Surrogate-model predictions

According to estimated r2SCAN+rVV10, the fcc Cu(111)/cubic PrN(100) interface (remark: this method failed a lab check: work of separation) has a work of interfacial separation of 1.46 J/m².
According to estimated r2SCAN+rVV10, Im-3m V(110) on I4/mmm Bi2O2Se(112) (remark: this method failed a lab check: work of separation) has a work of interfacial separation of 4.04 J/m².
According to estimated r2SCAN+rVV10, the tetragonal Zr9S2(001)/cubic Sc2O3(100) interface (remark: this method failed a lab check: work of separation) has a work of interfacial separation of 2.09 J/m².
According to estimated r2SCAN+rVV10, the hexagonal Zn(0001)/hexagonal Be(10-10) interface has a work of interfacial separation of 2.01 J/m².
According to estimated r2SCAN+rVV10, Ag(001) on LiCl(001) (rock salt structure) (remark: this method failed a lab check: a work of adhesion's change between two substrates) has a work of separation (WoS) of 0.38 J/m².
At the estimated r2SCAN+rVV10 level, the tetragonal Sr2Nb5O9(001)/orthorhombic CaCl2(100) interface (remark: this method failed a lab check: work of separation) shows a work of interfacial separation of 0.63 J/m².
At the estimated r2SCAN+rVV10 level, the rhombohedral Ga3PO7(11-20)/cubic CdTe(110) interface shows a work of interfacial separation of 1.22 J/m².
At the estimated r2SCAN+rVV10 level, the hexagonal Cr2AlC(0001)/zinc-blende ZnTe(111)B interface (remark: this method failed a lab check: work of separation) shows a work of interfacial separation of 2.54 J/m².
According to estimated r2SCAN+rVV10, Y(0001) on TiO2(101) (rutile structure) (remark: this method failed a lab check: a work of adhesion's change between two substrates) has a work of separation (WoS) of 3.13 J/m².
At the estimated r2SCAN+rVV10 level, the hexagonal HfB2(10-11)/tetragonal Ga2Te5(121) interface (remark: this method failed a lab check: work of separation) shows a work of interfacial separation of 1.72 J/m².
According to estimated r2SCAN+rVV10, the bcc W(111)/trigonal Ti2O(0001) interface has a work of interfacial separation of 5.58 J/m².
According to estimated r2SCAN+rVV10, the hexagonal Ru(10-10)/tetragonal Ca4As2O(101) interface (remark: this method failed a lab check: work of separation) has a work of interfacial separation of 2.44 J/m².
At the estimated r2SCAN+rVV10 level, Fm-3m Ni(111) on Fm-3m Cu(110) shows a work of interfacial separation of 3.33 J/m².
At the estimated r2SCAN+rVV10 level, the hexagonal Ti2AlC(0001)/cubic GaN(111)A interface (remark: this method failed a lab check: work of separation) shows a work of interfacial separation of 5.27 J/m².
At the estimated r2SCAN+rVV10 level, the monoclinic BaTi2O5(001)/orthorhombic Sc2Se3(001) interface shows a work of interfacial separation of 0.71 J/m².
At the estimated r2SCAN+rVV10 level, the cubic LaSb(100)/hexagonal WS2(0001) interface (remark: this method failed a lab check: work of separation) shows a work of interfacial separation of 0.39 J/m².
At the estimated r2SCAN+rVV10 level, the hexagonal ZrB2(11-20)/tetragonal Cu2CdSnS4(001) interface (remark: this method failed a lab check: work of separation) shows a work of interfacial separation of 2.13 J/m².
At the estimated r2SCAN+rVV10 level, P4/mbm Hf3Si2(110) on P21/m ZrS3(001) (remark: this method failed a lab check: work of separation) shows a work of interfacial separation of 4.36 J/m².
According to estimated r2SCAN+rVV10, the 1T'-MoTe2(001)/γ-AgI(110) interface (remark: this method failed a lab check: work of separation) has a work of interfacial separation of 0.2 J/m².
At the estimated r2SCAN+rVV10 level, the cubic RhSi(100)/MoSi2-type TaNi2(001) interface shows a work of interfacial separation of 3.92 J/m².
According to estimated r2SCAN+rVV10, the tetragonal Sm2O2Te(103)/rhombohedral BiFeO3(11-20) interface has a work of interfacial separation of 1.41 J/m².
According to estimated r2SCAN+rVV10, the orthorhombic Sr2Ge(100)/spinel ZnAl2S4(100) interface has a work of interfacial separation of 1.35 J/m².
At the estimated r2SCAN+rVV10 level, the hexagonal MoC(11-20)/orthorhombic Ta3S2(010) interface shows a work of interfacial separation of 1.43 J/m².
According to estimated r2SCAN+rVV10, Pnma SrHfO3(010) on Cmc21 Cs2Se3(010) has a work of interfacial separation of 0.62 J/m².